Surrogate-model predictions

Q: What does ML-predicted HSE06 give for Ta on Ga's site next to interstitial Cl in monoclinic Ga2O3?
A: The binding energy (positive if they attract) (Ta_Ga(+2) + Cl_i(+1) → Ta_Ga–Cl_i(+3)) is -0.58 eV.

Q: What does ML-predicted HSE06 give for one Ni atom in an interstitial position in the first coordination shell of Lu at a site normally held by Hf in HfO2 (Pca21)?
A: The fixed-charge binding energy (q = -2) is 0.09 eV.

Q: What does surrogate HSE06 give for In substituting for Al immediately neighbouring an extra Cr atom between lattice sites in wurtzite AlN?
A: The binding energy (positive if they attract) (Fermi level at the conduction band's bottom) is 0.45 eV.

Task: estimate the surrogate HSE06 result for a S_O substitution paired with tellurium replacing an oxygen atom in wurtzite ZnO.
Answer: charge-neutral pair binding energy 0.06 eV

Task: estimate the surrogate HSE06 result for the nearest-neighbour configuration of one Ge atom in place of a host C atom and K on the Si sublattice in 4H-SiC (P63mc).
Answer: binding energy for Ge_C(0) + K_Si(-2) → Ge_C–K_Si(-2) 0.58 eV

Task: estimate the ML-predicted HSE06 result for the 1NN complex of substitutional Nb on the Al site with one Sn atom in place of a host Al atom in α-Al2O3.
Answer: binding energy associated with Nb_Al(-1) + Sn_Al(-1) → Nb_Al–Sn_Al(-2) 0.54 eV

Task: estimate the ML-r2SCAN result for the +2 state of Sr atom at an interstitial site in In2O3 (bixbyite).
Answer: migration energy 1.78 eV

Task: estimate the ML-estimated HSE06 result for Nb on Si's site next to a vacancy of Hf in hafnon (HfSiO4).
Answer: binding energy (positive if they attract) (Nb_Si(+1) + v_Hf(-2) → Nb_Si–v_Hf(-1)) 1.8 eV

Task: estimate the ML-predicted HSE06 result for C at a Si site paired with an extra, interstitial Si atom in diamond cubic Si (Fd-3m).
Answer: energy lowering upon pairing, C_Si(0) + Si_i(0) → C_Si–Si_i(0) 1.39 eV

Task: estimate the ML-estimated HSE06 result for a complex of Mg at a Sn site and Mg on the Sn site in tetragonal rutile SnO2.
Answer: energy gain upon Mg_Sn(-1) + Mg_Sn(-1) → Mg_Sn–Mg_Sn(-2) 0.88 eV

Task: estimate the ML-r2SCAN result for Te atom at an interstitial site in charge state 0 in ZnS (zinc-blende).
Answer: migration energy 0.68 eV

Q: What does estimated HSE06 give for the first-neighbour pair formed by Sc at a site normally held by Al and one Ta atom in place of a host Al atom in cubic AlAs?
A: The binding energy of the 0 complex is 0.14 eV.

Q: What does ML-estimated HSE06 give for the nearest-neighbour configuration of the Hf_B substitutional defect and S at a site normally held by N in h-BN (P63/mmc)?
A: The charge-conserving binding energy for Hf_B(-1) + S_N(+1) → Hf_B–S_N(0) is 2.39 eV.

Task: estimate the surrogate HSE06 result for the W_Zn-Y_Zn pair in sphalerite ZnTe (remark: shallow levels aren't counted).
Answer: transition level for +2/+1 relative to the VBM 0.61 eV

Q: What does ML-predicted HSE06 give for the first-neighbour pair formed by the Sn_Ga substitutional defect and the F_As substitutional defect in zinc-blende GaAs?
A: The binding energy (positive if they attract) (Fermi level at the valence band's top) is -0.6 eV.

Q: What does ML-HSE06 give for the Be_In-Ca_Ga pair in InGaZnO4 (P2/m) (an ordered alloy)?
A: The neutral complex dissociation energy is 1.08 eV.